Estimates from a network trained on simulations for materials that may not exist.

When the scandium arsenide/silicon(001) contact, with interfacial Sb is calculated with ML-r²SCAN with HSE06 band edges (remark: this method failed a lab check), the electron Schottky barrier is 0.20 eV.

When amorphous (HfO$_2$)$_{0.86}$(MgO)$_{0.14}$ is calculated with ML-r²SCAN+rVV10 (remark: a learned potential made the glass), the E is 150 GPa.

We ran ML-r²SCAN+rVV10 with HSE06 band edges on magnesium(0001)/tin monosulfide monolayer (remark: this method failed a lab check) and found that its electron Schottky barrier is 0.65 eV.

When NaBiSeS (space group C2/m) is calculated with ML-r²SCAN+rVV10, the average electron effective mass is 0.256 m_e.

When AgInMgSe$_3$ (space group R$\bar{3}$) is calculated with ML-r²SCAN+rVV10, without spin-orbit coupling, averaged at 300 K, over all directions, the average hole effective mass is 0.99 m_e.

We ran ML-DFT (r2SCAN) on Mo$_2$NiP$_3$ (space group P$\bar{1}$) and found that its ΔE$_f$ is -0.61 eV/atom.

We ran ML-DFT (r2SCAN) on Mn as a dilute alloying solute in Nb and found that its enthalpy of dissolution of the solute from its elemental form is 0.19 eV.

When AsNi$_2$Zr$_5$ (space group I4/mcm) is calculated with ML-DFT (r2SCAN), the G is 39.7 GPa.